Formula & Functional & Remark & Work of interfacial separation per unit area [J/m²] \\
\hline
In(101) on C-ended Ti3AlC(111) (antiperovskite structure) & ML-r²SCAN+rVV10 & this method failed a lab check & 2.14 \\
Ir(001)/TiSi-terminated Mn5Si3-structured Ti₅Si₃(0001) interface & ML-r²SCAN+rVV10 & this method failed a lab check & 5.55 \\
Au(001) on LaGaO3(010) (orthorhombic perovskite structure) & ML-r²SCAN+rVV10 & this method failed a lab check & 1.49 \\
Ru(0001) on CaF2(111) (fluorite structure) & ML-r²SCAN+rVV10 & this method failed a lab check & 0.56 \\
Sb(0001) on ZrO2(210) (polar orthorhombic hafnia structure) & ML-r²SCAN+rVV10 & this method failed a lab check & 0.47 \\
Ca(111)/scheelite-structured CaWO₄(001) interface & ML-r²SCAN+rVV10 & this method failed a lab check & 1.20 \\
Tl(0001)/orthorhombic perovskite-structured LaScO₃(100) interface & ML-r²SCAN+rVV10 & this method failed a lab check & 0.60 \\
Al(111)/rock salt-structured VC(001) interface & ML-r²SCAN+rVV10 & this method failed a lab check & 1.85 \\
Ag(001)/GeO₂(0001) (quartz type) interface & ML-r²SCAN+rVV10 & this method failed a lab check & 0.45 \\
Sb(0001)/orthorhombic perovskite-structured LaScO₃(010) interface & ML-r²SCAN+rVV10 & this method failed a lab check & 0.79 \\
Cu₃Au(111)/ZrO₂(100) (polar orthorhombic hafnia type) interface & ML-r²SCAN+rVV10 & this method failed a lab check & 0.88 \\
Cu(111)/In₂O₃(110) (bixbyite type) interface & ML-r²SCAN+rVV10 & this method failed a lab check & 1.58 \\
Ga(010)/CrB-structured YSi(111) interface & ML-r²SCAN+rVV10 & this method failed a lab check & 1.93 \\
La(111) on Ta2B(101) (CuAl2 structure) & ML-r²SCAN+rVV10 & this method failed a lab check & 3.12 \\
Li(110)/Ca-terminated orthorhombic perovskite-structured CaZrO₃(010) interface & ML-r²SCAN+rVV10 & this method failed a lab check & 0.99 \\
Ag(111) on YOF(0001) (rhombohedral oxyfluoride structure) & ML-r²SCAN+rVV10 & this method failed a lab check & 0.44 \\